Machine-learning estimates, not calculations

Within estimated r²SCAN+rVV10, P-62m Pt2Ge(10-10) on Pn-3m Ag2O(110) (remark: this method failed a lab check: work of separation) is found to have an interface separation energy of 2.2 J/m2.
Within estimated r²SCAN+rVV10, a film of YPt2(111) [Fd-3m] on YbIn(110) [Pm-3m] is found to have an interface separation energy of 2.9 J/m2.
a film of YPt3(110) [Pm-3m] on HoHg(100) [Pm-3m] was studied in estimated r²SCAN+rVV10, where its interface separation energy equals 4.4 J/m2.
a film of Al(110) [Fm-3m] on BaZnF4(010) [Cmc21] was studied in estimated r²SCAN+rVV10 (remark: this method failed a lab check: work of separation), where its interface separation energy equals 0.4 J/m2.
a film of ScNi2(100) [Fd-3m] on GaGeTe(0001) [R-3m] was studied in estimated r²SCAN+rVV10 (remark: this method failed a lab check: work of separation), where its interface separation energy equals 1.6 J/m2.
a film of CuGaS2(110) [I-42d] on Cu2HgGeS4(110) [I-42m] was studied in estimated r²SCAN+rVV10, where its interface separation energy equals 1 J/m2.
Cmcm Sr3Sn2O7(100) on Fd-3m C(100) was studied in estimated r²SCAN+rVV10, where its interface separation energy equals 1.7 J/m2.
Within estimated r²SCAN+rVV10, Im-3m Nb(110) on Fm-3m LaSe(100) is found to have an interface separation energy of 1.9 J/m2.
a film of Se(10-10) [P3121] on CuScO2(11-20) [P63/mmc] was studied in estimated r²SCAN+rVV10, where its interface separation energy equals 0.6 J/m2.
Within estimated r²SCAN+rVV10, R3m InSe(0001) on P3121 BaZnO2(10-10) is found to have an interface separation energy of 0.4 J/m2.
a film of FeRh(110) [Pm-3m] on BaCu2S2(001) [Pnma] was studied in estimated r²SCAN+rVV10 (remark: this method failed a lab check: work of separation), where its interface separation energy equals 2.5 J/m2.
P63/mmc NiSb(0001) on Pmn21 Cu2HgSiSe4(010) was studied in estimated r²SCAN+rVV10 (remark: this method failed a lab check: work of separation), where its interface separation energy equals 1.8 J/m2.
Within estimated r²SCAN+rVV10, a film of Ca3VN3(001) [Cmcm] on CuGaSe2(110) [I-42d] is found to have an interface separation energy of 1.3 J/m2.
a film of GaAs(110) [F-43m] on Ba2MgWO6(110) [Fm-3m] was studied in estimated r²SCAN+rVV10, where its interface separation energy equals 0.7 J/m2.
Within estimated r²SCAN+rVV10, P63/mmc Tc(10-10) on P-3m1 CaCd2As2(10-11) (remark: this method failed a lab check: work of separation) is found to have an interface separation energy of 1.9 J/m2.
Within estimated r²SCAN+rVV10, a film of TbZn(110) [Pm-3m] on InTaO4(010) [P2/c] (remark: this method failed a lab check: work of separation) is found to have an interface separation energy of 2.3 J/m2.
a film of CoSi(100) [P213] on B2O3(01-11) [P3121] was studied in estimated r²SCAN+rVV10 (remark: this method failed a lab check: work of separation), where its interface separation energy equals 0.3 J/m2.
Within estimated r²SCAN+rVV10, Cmcm TaB(010) on P42/n Nb3Si(100) is found to have an interface separation energy of 4.8 J/m2.
Within estimated r²SCAN+rVV10, Fm-3m Pb(110) on P-4m2 AlInP2(112) [zincblende (110)] (remark: this method failed a lab check: work of separation) is found to have an interface separation energy of 0.8 J/m2.
a film of MgCu2(100) [Fd-3m] on NbGa3(101) [I4/mmm] was studied in estimated r²SCAN+rVV10, where its interface separation energy equals 2.9 J/m2.
Within estimated r²SCAN+rVV10, P-3m1 Hf2N2S(01-11) on P42/mnm TiO2(101) is found to have an interface separation energy of 1.7 J/m2.
Pnma PdGe(111) on P63/mmc Hf(0001) was studied in estimated r²SCAN+rVV10, where its interface separation energy equals 3.9 J/m2.
Within estimated r²SCAN+rVV10, a film of Zn2SnO4(010) [Imma] [spinel (110)] on Al4CO4(010) [Cmc21] is found to have an interface separation energy of 1.9 J/m2.
a film of Pd7Se4(010) [P21212] on Ca2GeO4(100) [Pnma] was studied in estimated r²SCAN+rVV10 (remark: this method failed a lab check: work of separation), where its interface separation energy equals 1.1 J/m2.